Estimated by a model fitted to DFT

Calculations on Ta on Hf's site next to interstitial C in HfO2 in Pca21 with ML-estimated HSE06 hybrid DFT yield a binding energy ((Ta_Hf-Cᵢ)⁻¹ formed from Ta_Hf⁺¹ + Cᵢ⁻², positive = bound) of 1.19 eV.

With estimated HSE06 hybrid DFT, we obtain for a defect pair of Au on the Si site and antisite C on the Si sublattice in β-SiC (remark: shallow levels aren't counted) a transition level ε(+1/0) measured from the VBM of 0.19 eV.